Predictions of a model fitted to DFT for materials that may not exist (not first-principles results):

ML-r2SCAN meta-GGA gives the (110) face of PbSb2S4 (#65) a work function of 4.5 eV.